Task: estimate the ML-HSE06 hybrid DFT result for Rb3Ta(O2)4 [I-42m].
Answer: clamped-ion dielectric permittivity ε(∞) 2.5

Q: What does ML-r2SCAN meta-GGA give for Ta9Ir8AuIn2Ag7 [I-4m2]?
A: The modulus of rigidity (G) is 64 GPa.

Q: What does ML-r2SCAN+U give for the (001) surface of MgSr11Fe8O24 [C2/m]?
A: The VBM depth below vacuum is 4.1 eV.

Q: What does ML-r2SCAN meta-GGA give for RhSn2 on an InAlAs2(001) substrate?
A: The interface energy per unit area is 0.9 J/m2.

Task: estimate the ML-r2SCAN meta-GGA result for MgRh on GaN(000-1).
Answer: interface energy per unit area 1.5 J/m2

Q: What does ML-r2SCAN+rVV10 with HSE06 band edges give for a ZrSiO4(100)/BaSnO3(100) junction, lattice match 2?
A: The Ev(ZrSiO4) - Ev(BaSnO3) is -0.7 eV.

Task: estimate the ML-r2SCAN+rVV10 result for amorphous C61Si39 (mass density 2.855 g cm⁻³) (remark: a learned potential made the glass).
Answer: energy of formation ΔEf 0.4 eV/atom

Q: What does ML-r2SCAN meta-GGA give for CsKTe [P31] (remark: without LO-TO splitting)?
A: The ω_max(Γ) is 122 cm-1.